Machine-learning estimates, not calculations

At the surrogate r²SCAN+rVV10 level, Pm-3m SrHg(100) on P-3m1 La2O2S(01-11) (remark: this method failed a lab check: work of separation) shows a work of separation per unit area of 0.86 J m-2. At the surrogate r²SCAN+rVV10 level, C2/m As2Te3(001) on I4/mmm Ba2PbO4(112) shows a work of separation per unit area of 0.78 J m-2. At the surrogate r²SCAN+rVV10 level, Pm-3m TiIr3(110) on P63mc CdBr2(0001) (remark: this method failed a lab check: work of separation) shows a work of separation per unit area of 0.55 J m-2. At the surrogate r²SCAN+rVV10 level, V(110) on a Sb(0001) substrate shows a work of separation per unit area of 1.97 J m-2. At the surrogate r²SCAN+rVV10 level, Co2MnSn(100) on a PrMg2(110) substrate shows a work of separation per unit area of 3.13 J m-2. According to surrogate r²SCAN+rVV10, Ti3B4(001) on a Nb2GaC(10-10) substrate has a work of separation per unit area of 3.59 J m-2. At the surrogate r²SCAN+rVV10 level, Ti5Te4(100) on a Sr3GeO(100) substrate (remark: this method failed a lab check: work of separation) shows a work of separation per unit area of 0.75 J m-2. At the surrogate r²SCAN+rVV10 level, BaS(100) on a FeSi(100) substrate shows a work of separation per unit area of 1.62 J m-2. According to surrogate r²SCAN+rVV10, Ag(111) on a TiSi2(010) [Fddd] substrate has a work of separation per unit area of 2.23 J m-2. According to surrogate r²SCAN+rVV10, NiGe(101) on a NiAs(10-10) substrate has a work of separation per unit area of 2.22 J m-2. At the surrogate r²SCAN+rVV10 level, Sr(0001) on a Cs2O(0001) substrate (remark: this method failed a lab check: work of separation) shows a work of separation per unit area of 0.22 J m-2. According to surrogate r²SCAN+rVV10, Sc4C3(110) on a Cs2GeF6(110) substrate has a work of separation per unit area of 0.91 J m-2. According to surrogate r²SCAN+rVV10, CdTe(110) on an In4Te3(010) substrate has a work of separation per unit area of 0.3 J m-2. At the surrogate r²SCAN+rVV10 level, SnSe(100) [Pnma] on an In4Sn3O12(001) substrate shows a work of separation per unit area of 0.94 J m-2. At the surrogate r²SCAN+rVV10 level, NiGe(101) on a NbRu(111) substrate shows a work of separation per unit area of 4.05 J m-2. According to surrogate r²SCAN+rVV10, LiO(10-10) on a CaCrO4(100) substrate has a work of separation per unit area of 0.45 J m-2. According to surrogate r²SCAN+rVV10, NiSi(001) on a ThIr5(10-10) substrate has a work of separation per unit area of 4.53 J m-2. At the surrogate r²SCAN+rVV10 level, CoSi2(110) on a NaI(110) substrate (remark: this method failed a lab check: work of separation) shows a work of separation per unit area of 0.57 J m-2. According to surrogate r²SCAN+rVV10, Pnma NiSi(111) on F-43m BeSe(110) (remark: this method failed a lab check: work of separation) has a work of separation per unit area of 1.19 J m-2. According to surrogate r²SCAN+rVV10, P63/mmc Ta2AlC(0001) on Pnma GeS(100) (remark: this method failed a lab check: work of separation) has a work of separation per unit area of 2.83 J m-2. According to surrogate r²SCAN+rVV10, Sr2NI(10-11) on an AlGaN2(010) [wurtzite (10-10)] substrate has a work of separation per unit area of 0.76 J m-2. At the surrogate r²SCAN+rVV10 level, Ti3O(0001) on a Cu(100) substrate shows a work of separation per unit area of 4.3 J m-2. According to surrogate r²SCAN+rVV10, PrH2(110) on a Cs2Se3(010) substrate (remark: this method failed a lab check: work of separation) has a work of separation per unit area of 0.88 J m-2. According to surrogate r²SCAN+rVV10, P-3m1 Ta2C(01-11) on P-62m Pd2Si(0001) has a work of separation per unit area of 3.49 J m-2.